ML estimates for possibly hypothetical materials.

We ran ML-hybrid DFT (HSE06) on a Be_B center in BN (P63/mmc) (remark: further charges may be stable) and found that its acceptor level (-/0) above Ev is 0.69 eV.
When a C_S center in GeSiS4 (I-4) is calculated with ML-r2SCAN with HSE06 band edges (remark: further charges may be stable), the acceptor level (-/0) above Ev is 1.93 eV.
When a Zn_Al center in VAlO4 (P-1) is calculated with ML-hybrid DFT (HSE06) (remark: further charges may be stable), the acceptor level (-/0) above Ev is 0.80 eV.
We ran ML-hybrid DFT (HSE06) on an Ir_Gd center in AlGd3O6 (R-3) (remark: further charges may be stable) and found that its acceptor level (-/0) above Ev is 3.13 eV.
We ran ML-hybrid DFT (HSE06) on a V_In center in In2SrAsP (P-3m1) (remark: further charges may be stable) and found that its acceptor level (-/0) above Ev is 0.07 eV.
When a N_O center in pyrochlore Sn2Lu2O7 is calculated with ML-hybrid DFT (HSE06) (remark: further charges may be stable), the acceptor level (-/0) above Ev is 1.90 eV.
We ran ML-DD-RSH-CAM on a vanadium atom occupying an antimony lattice site in Ga4HgSb4Te (R3m) (remark: further charges may be stable) and found that its acceptor level (-/0) above Ev is 0.14 eV.
We ran ML-r2SCAN+rVV10 with HSE06 band edges on a B_Ge center in PdGeS3 (C2/m) (remark: further charges may be stable) and found that its acceptor level (-/0) above Ev is 0.60 eV.
We ran ML-hybrid DFT (HSE06) on a N_O center in Sc6TeO12 (R-3) (remark: further charges may be stable) and found that its acceptor level (-/0) above Ev is 2.08 eV.
We ran ML-hybrid DFT (HSE06) on a Ho_O center in C9H10HoNO9 (P-1) (remark: further charges may be stable; 4f levels left out) and found that its acceptor level (-/0) above Ev is 3.66 eV.
We ran ML-r2SCAN with HSE06 band edges on a C_P center in ZnThPN (R-3m) (remark: further charges may be stable) and found that its acceptor level (-/0) above Ev is 0.07 eV.
When a V_S center in Mg5Te4S (Imm2) is calculated with ML-hybrid DFT (HSE06) (remark: further charges may be stable), the acceptor level (-/0) above Ev is 2.89 eV.
We ran ML-r2SCAN with HSE06 band edges on Al on Ge's site in GeO2 (Pbcn) (remark: further charges may be stable) and found that its acceptor level (-/0) above Ev is 1.20 eV.
When Li on Mg's site in MgGeSb2 (I-42d) is calculated with ML-DD-RSH-CAM (remark: further charges may be stable), the acceptor level (-/0) above Ev is 0.00 eV.
We ran ML-DD-RSH-CAM on a N_As center in As2O5 (P212121) (remark: further charges may be stable) and found that its acceptor level (-/0) above Ev is 4.14 eV.
When a La_Y center in YSF (P4/nmm) is calculated with ML-hybrid DFT (HSE06) (remark: further charges may be stable), the acceptor level (-/0) above Ev is 2.79 eV.
When a S_Cl center in CdRbCl3 (Pnma) is calculated with ML-DD-RSH-CAM (remark: further charges may be stable), the acceptor level (-/0) above Ev is 3.25 eV.
When a Sn_Te center in α-SnTe is calculated with ML-r2SCAN+rVV10 with HSE06 band edges (remark: further charges may be stable), the acceptor level (-/0) above Ev is 0.03 eV.
We ran ML-DFT (r2SCAN) on an Al_C center in cubic diamond (C) (remark: further charges may be stable) and found that its acceptor level (-/0) above Ev is 1.05 eV.
We ran ML-r2SCAN with HSE06 band edges on a N_O center in Bi2Sr2O5 (P21/m) (remark: further charges may be stable) and found that its acceptor level (-/0) above Ev is 1.55 eV.
We ran ML-hybrid DFT (HSE06) on a Ge_P center in LaSi2P6 (Cmc21) (remark: further charges may be stable) and found that its acceptor level (-/0) above Ev is 0.18 eV.
We ran ML-DD-RSH-CAM on a H_O center in Fr2O2 (P-62m) (remark: further charges may be stable) and found that its acceptor level (-/0) above Ev is 3.73 eV.
We ran ML-r2SCAN with HSE06 band edges on a V_Ge center in La2GeS5 (P21/c) (remark: further charges may be stable) and found that its acceptor level (-/0) above Ev is 1.73 eV.
When Ge on As's site in AuAsO4 (C2/c) is calculated with ML-DD-RSH-CAM (remark: further charges may be stable), the acceptor level (-/0) above Ev is 2.41 eV.